Estimates for ideal, clean interfaces

Within surrogate r2SCAN+rVV10, Al(111) on Mo2B(101) (CuAl2 structure) (remark: this method has passed no lab check, and failed one on pairs that react) is found to have a work of separation of 3.81 J/m².